| Crystal | Space group | Method | 550 nm reflectance [%] |
|---|---|---|---|
| Sr2Y15Sn13Au21 | P3m1, trigonal | ML-r²SCAN | 52.4 |
| Tc3FeGa4 | P4/mmm | ML-r²SCAN | 51.4 |
| Ta2RuAs2 | Ibam | ML-r²SCAN | 52.0 |
| Hf2Zr2Ga16CoIr | P4/mmm, tetragonal | ML-r²SCAN | 56.4 |